Predictions of a model fitted to DFT for known or invented materials (not calculations)

ZnB2O4 in C2/c / ML-DFT-r2SCAN (remark: without LO-TO splitting) / highest Γ-point phonon frequency 1150 cm⁻¹
PbGeO3/BiGaO3, strained to LSAT (001) / an ML model of a dielectric-dependent hybrid with spin–orbit coupling (remark: this method failed a lab check) / valence band offset of PbGeO3 with respect to BiGaO3 -0.1 eV
Ca1 Ni1 in Immm / ML-DFT-r2SCAN / G 23 GPa
Ca4 Co2 O7 in Cmce, at 300 K / ML-r²SCAN+U / isotopically pure κph 3.2 W/(m K)
B4 Bi2 O9 in P-3m1, Be replacing B (BeB) / ML-r²SCAN+rVV10 with HSE06 band edges (remark: further charges may be stable) / transition level ε(+/0) measured from the VBM 0.2 eV
Ag1 Cr2 O14 P4 in P-1, at 300 K / ML-DFT-r2SCAN / isotopically pure κph 2.6 W/(m K)
Dy(10-10)/BaZrO3(100) contact / ML-r²SCAN+rVV10 with HSE06 band edges (remark: this method failed a lab check; 4f levels left out) / n-type Schottky barrier 0.4 eV
Au1 In2 Se4 Ti1 in I-42m / ML-r²SCAN+rVV10 / G 7 GPa
amorphous Hf21.8Zr9.2Ta2O67 / ML-r²SCAN+rVV10 (remark: a learned potential made the glass) / volumetric mass density 8.3 g/cm^3
Ca1 La1 Ni2 (10-11) surface in R3m / ML-r²SCAN+rVV10 / work function Φ 2.8 eV
Ni(001)–YSi(010) interface / ML-r²SCAN+rVV10 (remark: this method failed a lab check) / interface separation energy 3.2 J/m²
amorphous arsenic-tellurium-selenium (50 at.% As, 38 at.% Te and 12 at.% Se) / ML-r²SCAN+D3 (remark: a learned potential made the glass) / E_form 0.1 eV atom⁻¹
amorphous Al18.6Sn12.3W4.2O65 / ML-r²SCAN+rVV10 (remark: a learned potential made the glass) / Young's modulus E 130 GPa
In0.375Al0.5Ga0.125As/GaAs0.6875Sb0.3125, strained to GaSb (110) / ML-HSE06 with spin–orbit coupling (remark: this method failed a lab check) / conduction band offset of GaAs0.6875Sb0.3125 with respect to In0.375Al0.5Ga0.125As -0.3 eV
BeSe(110) on a SnO2(100) substrate, coincidence cell 2 / ML-r²SCAN+rVV10 with HSE06 band edges / valence band offset of BeSe with respect to SnO2 2.7 eV
P3 Rb2 Tl2 in Cmcm / ML-DFT-HSE06 / predicted bandgap 0.0 eV
Ge2 La8 Si9 in R-3 / ML-DFT-r2SCAN / G 45 GPa
HfC(100)/CaO2H2(0001) contact / ML-r²SCAN+rVV10 with HSE06 band edges (remark: this method failed a lab check) / n-type Schottky barrier 2.5 eV
Nb7Ge8 in I-4, (100) surface / ML-DFT-r2SCAN / surface energy σ 1.6 J/m²
C5 Hf4 Th1 in R-3m / ML-DFT-r2SCAN / E_form -0.9 eV atom⁻¹
amorphous silver-germanium-tellurium (14 at.% Ag, 22 at.% Ge and 64 at.% Te) / ML-r²SCAN with HSE06's shift (remark: a learned potential made the glass; this method failed a lab check) / predicted Tauc gap 0.3 eV
La4 Te3 in Cmmm / ML-DFT-PBEsol / electron-phonon resistivity at 300 K 58 uOhm cm
largely disordered PbTi/Al2O3 gate stack, with 7 interfacial O atoms per nm² / ML-DFT-r2SCAN (remark: a learned potential made the glass) / W_sep (unrelaxed) 2.7 J/m²
β-Ga2O3/β-Al1.25Ga0.75O3, strained to β-Al0.75In0.25GaO3 (010) / an ML model of a dielectric-dependent hybrid with spin–orbit coupling (remark: this method failed a lab check) / conduction band offset of β-Al1.25Ga0.75O3 with respect to β-Ga2O3 1.3 eV